crystal	symmetry	case	theory	VBM depth below vacuum [eV]
Ba4ZrP4	P-1, triclinic	(101) face	ML-r2SCAN meta-GGA	2.78
Li4CaSr2Ge2N6	P-1, triclinic	(001) face	ML-r2SCAN meta-GGA	2.86
Al2Te3	P321, trigonal	(0001) face	ML-r2SCAN+rVV10	5.23
Mg2SbAs	P212121, orthorhombic	(001) face	ML-r2SCAN+rVV10	4.71